Machine-learning estimates, not calculations

Compound; Space group; Case; Theory; Result
monoclinic HfO₂; -; Y_{Hf}–Vac_{Hf} center; ML-estimated DFT-HSE06; pair binding energy (Fermi level at the host's own trapped hole's level, > 0 is attractive) 0.16 eV
GaSb; -; Cuᵢ–Fᵢ center; ML-predicted DFT-HSE06; pair binding energy ((Cuᵢ–Fᵢ)[0] formed from Cuᵢ[+1] + Fᵢ[-1], > 0 is attractive) 0.39 eV
4H-SiC; -; Be_{Si}–Cl_{Si} center; ML-predicted DFT-HSE06; pair binding energy ((Be_{Si}–Cl_{Si})[+2] formed from Be_{Si}[-1] + Cl_{Si}[+3], > 0 is attractive) 1.7 eV
alpha-Al₂O₃; -; O_{Al}–Zn_{Al} center; ML-estimated DFT-HSE06; pair binding energy ((O_{Al}–Zn_{Al})[-2] formed from O_{Al}[-1] + Zn_{Al}[-1], > 0 is attractive) 0.12 eV
diamond-cubic Ge; Fd-3m; C on Ge's site next to interstitial Cl; estimated DFT-HSE06; pair binding energy ((C_{Ge}–Clᵢ)[0] formed from C_{Ge}[0] + Clᵢ[0], > 0 is attractive) 0.55 eV
hexagonal BN; -; Si_{N}–Sn_{B} center; ML-estimated DFT-HSE06; pair binding energy (EF at the VBM, > 0 is attractive) 0.7 eV
GaAs; -; La_{Ga}–Vac_{As} center; ML-predicted DFT-HSE06; pair binding energy ((La_{Ga}–Vac_{As})[+1] formed from La_{Ga}[0] + Vac_{As}[+1], > 0 is attractive) 1.07 eV
GaN; -; As_{N}–Y_{Ga} center; estimated DFT-HSE06; pair binding energy ((As_{N}–Y_{Ga})[+4] formed from As_{N}[+1] + Y_{Ga}[0] + 3 h⁺, > 0 is attractive) 0.01 eV
C; Fd-3m; K on C's site next to interstitial K; surrogate DFT-HSE06; pair binding energy ((K_{C}–Kᵢ)[+2] formed from K_{C}[+1] + Kᵢ[+1], > 0 is attractive) 1.03 eV
β-Ga₂O₃; C2/m, #12; Al_{Ga}–Se_{O} center; ML-DFT-HSE06; pair binding energy (neutral pair from neutral constituents, > 0 is attractive) -0.14 eV
alpha-quartz SiO₂; -; As_{Si}–B_{Si} center; estimated DFT-HSE06; pair binding energy ((As_{Si}–B_{Si})[+1] formed from As_{Si}[+1] + B_{Si}[0], > 0 is attractive) 0.28 eV
α-SnO; P4/nmm; Ga on Sn's site next to Li on Sn's site; estimated DFT-HSE06; pair binding energy ((Ga_{Sn}–Li_{Sn})[0] formed from Ga_{Sn}[+1] + Li_{Sn}[-1], > 0 is attractive) 0.33 eV
diamond cubic Si; Fd-3m; Te on Si's site next to interstitial Fe; ML-predicted DFT-HSE06; pair binding energy (EF at the CBM, > 0 is attractive) 0.43 eV
monoclinic ZrO₂; -; Ca_{Zr}–Oᵢ center; ML-predicted DFT-HSE06; pair binding energy ((Ca_{Zr}–Oᵢ)[-4] formed from Ca_{Zr}[-2] + Oᵢ[-2], > 0 is attractive) -0.32 eV
cubic Y₂O₃; -; Cd_{Y}–Feᵢ center; estimated DFT-HSE06; pair binding energy ((Cd_{Y}–Feᵢ)[+2] formed from Cd_{Y}[-1] + Feᵢ[+3], > 0 is attractive) 1.69 eV
zinc-blende SiGe; F-43m; S on Ge's site next to Sn on Ge's site, an ordered alloy; estimated DFT-HSE06; pair binding energy (EF at the CBM, > 0 is attractive) 0.19 eV
ZnO; -; C_{Zn}–Sr_{Zn} center; estimated DFT-HSE06; pair binding energy ((C_{Zn}–Sr_{Zn})[+2] formed from C_{Zn}[+2] + Sr_{Zn}[0], > 0 is attractive) 0.6 eV
HfSiO4; I41/amd; As on Hf's site next to Te on O's site; ML-estimated DFT-HSE06; pair binding energy ((As_{Hf}–Te_{O})[-5] formed from As_{Hf}[-3] + Te_{O}[-2], > 0 is attractive) 0.42 eV
rutile GeO₂; -; Ti_{Ge}–Vac_{Ge} center; surrogate DFT-HSE06; pair binding energy (neutral pair from neutral constituents, > 0 is attractive) 0.37 eV
2H-MoS₂; P6₃/mmc, #194; Sc_{Mo}–W_{Mo} center; estimated DFT-HSE06; pair binding energy (EF at midgap, > 0 is attractive) -0.07 eV
AlAs; -; Vac_{Al}–Cuᵢ center; ML-DFT-HSE06; pair binding energy (EF at midgap, > 0 is attractive) 1.75 eV
AlN; -; Te_{N}–Nᵢ center; ML-DFT-HSE06; pair binding energy ((Te_{N}–Nᵢ)[0] formed from Te_{N}[+1] + Nᵢ[-1], > 0 is attractive) 1.24 eV
MgO; Fm-3m; Zr on Mg's site next to interstitial Li; ML-DFT-HSE06; pair binding energy (neutral pair from neutral constituents, > 0 is attractive) 0.56 eV
monoclinic HfZrO₄; Pc, #7; As_{Zr}–Ta_{Hf} center, an ordered alloy; surrogate DFT-HSE06; pair binding energy ((As_{Zr}–Ta_{Hf})[-6] formed from As_{Zr}[-3] + Ta_{Hf}[-3], > 0 is attractive) -0.52 eV